Output of a DFT surrogate for materials that may not exist (not calculations).

We ran ML-r2SCAN+rVV10 on Ce4Sn3Bi2Rh in I-43d and found that its bulk modulus B0 is 64 GPa.

We ran ML-PBEsol on NaTh2B3P6 in C2/c and found that its bulk modulus B0 is 73 GPa.